formula	symmetry	method	estimated band gap [eV]
Al2CrWO4Br8	C2/m	ML-r2SCAN+U+rVV10	0.50